Cu2MgSiSe2S2 in Fmm2, Al substitutional on Mg, at the chemical potential limit most favorable to the defect
functional: ML-r²SCAN with HSE06 band edges
remark: further charges may be stable
energy of defect formation with the Fermi level at the gap centre: 1.06 eV

SrRhTi2O5N in Pc
functional: ML-HSEsol
estimated electronic band gap: 2.69 eV

CrB4(101) (Pnnm) on top of SiC(110) (F-43m)
functional: ML-r²SCAN+rVV10 with HSE06 band edges
remark: this method failed a lab check
Schottky barrier Φn: 0.49 eV

NpHSe2 in R3m
functional: ML-r²SCAN+rVV10
electron effective mass m*: 6.3 m_e